According to ML-r2SCAN+rVV10, rhombohedral CeSnAsN (R-3m, No. 166) has an average electron effective mass of 14.1 mₑ.

According to ML-HSE06+SOC, monoclinic Sb4GeS7 (Cm, No. 8) has a hole effective mass mh* of 0.55 mₑ.

At the ML-HSE06+SOC level, the interface of In0.625Al0.375As0.75P0.25 with Hg0.4375Cd0.125Mg0.4375Se, pseudomorphic on Ge(110) (remark: this method failed a lab check) shows a valence band discontinuity ΔEv (positive if higher in In0.625Al0.375As0.75P0.25) of 0.54 eV.

According to ML-r2SCAN+D3, amorphous Sb25Si4Se71 (remark: a learned potential made the glass) has a per-atom formation energy of -0.12 eV/atom.

According to ML-r2SCAN+rVV10 with HSE06 band edges, the PdHg(101)/barium bismuthate (111) interface (remark: this method failed a lab check) has an n-type SBH of -0.06 eV.

At the ML-r2SCAN+rVV10 level, a (0 0 1) slab of orthorhombic Rb2HgCa2Te4 (Ibam, No. 72) shows an IP of 3.42 eV.

At the ML-r2SCAN meta-GGA level, the (111) surface of Er2BaAg (P4/mmm) shows a WF of 2.83 eV.

According to ML-DD-r2SCANH with spin-orbit coupling, monoclinic Cd3Te2MoO12 (C2/c, No. 15) has a predicted bandgap energy of 4.35 eV.

At the ML-r2SCAN+rVV10 with HSE06 band edges level, the silver(001)/strontium fluoride (111) interface shows an n-type SBH of 3.40 eV.

At the ML-HSE06+SOC level, the interface of Sn0.125Si0.875 with Al0.375Ga0.625As0.9375Sb0.0625, pseudomorphic on Si(001) (remark: this method failed a lab check) shows a valence band discontinuity ΔEv (positive if higher in Si0.875Sn0.125) of 0.08 eV.

According to ML-HSE06 hybrid DFT, orthorhombic Ca3AlSb3 (Pnma, No. 62) has an ε_inf of 10.0.

According to ML-r2SCAN+rVV10, a PrPt2(100)/boron arsenide (110) stack (remark: this method failed a lab check) has a work per unit area to separate the interface into two free surfaces of 2.18 J m⁻².

According to ML-r2SCAN+rVV10, CdBr2 (P63mc) has a predicted bandgap energy of 3.42 eV.

According to ML-r2SCAN with hybrid band edges, amorphous Ti0.1Zr0.9O2 in contact with InGaSb2 (remark: a learned potential made the glass; this method failed a lab check) has a ΔEc (Zr0.9Ti0.1O2 relative to InGaSb2) of 2.22 eV.

At the ML-r2SCAN+rVV10 level, a (1 1 1) slab of monoclinic HgIn4Se3 (P2/c, No. 13) shows a surface energy of 0.40 J m⁻².

At the ML-r2SCAN+rVV10 with HSE06 band edges level, the zirconium monosilicide (010)/dicopper tin trisulfide (010) interface (remark: this method failed a lab check) shows an n-type SBH of -0.05 eV.